Values estimated by a neural network for possibly hypothetical materials (not first-principles results):

When amorphous Ge37Si28Zr21C14 oxide is calculated with ML-DFT-r2SCAN (remark: a learned potential made the glass), the static dielectric constant is 6.9.
We ran ML-r2SCAN+rVV10 on ScHf3N5 [R-3m, rhombohedral] and found that its shear modulus is 102 GPa.